Within ML-r2SCAN+rVV10, the cubic GaAs(100)/cubic CdSe(110) interface (remark: this method failed a lab check) is found to have a work of separation of 0.90 J m-2.
Within ML-r2SCAN, Mn<sub>2</sub>RhAu<sub>6</sub> (C2/m) is found to have an estimated bandgap energy of 0.00 eV.